At the ML-r2SCAN + spin-orbit coupling level, Ta2W2O7(TeO3)2 (P-1) shows a spin-splitting coefficient αVB of 0.0000 eV Å.
According to ML-r2SCAN + spin-orbit coupling, AgAlTeO (P1) has a spin-splitting coefficient αVB of 0.3723 eV Å.
According to ML-r2SCAN + spin-orbit coupling, tungsten oxytetrachloride (I4) has a spin-splitting coefficient αVB of 0.1870 eV Å.
According to ML-r2SCAN + spin-orbit coupling, Cs3NaAg2As2 (Pm) has a spin-splitting coefficient αVB of 0.1041 eV Å.
At the ML-r2SCAN + spin-orbit coupling level, BaBi2Te4 (Cmcm) shows a spin-splitting coefficient αVB of 0.0000 eV Å.
At the ML-r2SCAN + spin-orbit coupling level, Ca2BeTe3 (P-3m1) shows a spin-splitting coefficient αVB of 0.0000 eV Å.
According to ML-r2SCAN + spin-orbit coupling, K3TlCe2S6 (C2/m) has a spin-splitting coefficient αVB of 0.0000 eV Å.
According to ML-r2SCAN + spin-orbit coupling, K3AtI2 (P-3m1) has a spin-splitting coefficient αVB of 0.0000 eV Å.
According to ML-r2SCAN + spin-orbit coupling, LaIn2AlS6 (C2/c) has a spin-splitting coefficient αVB of 0.0000 eV Å.
According to ML-r2SCAN + spin-orbit coupling, La2IrRhO6 (P21/c) has a spin-splitting coefficient αVB of 0.0000 eV Å.
At the ML-r2SCAN + spin-orbit coupling level, Sr3BCNCl2 (Pnma) shows a spin-splitting coefficient αVB of 0.0000 eV Å.
According to ML-r2SCAN + spin-orbit coupling, palladium diarsenide (C2/c) has a spin-splitting coefficient αVB of 0.0000 eV Å.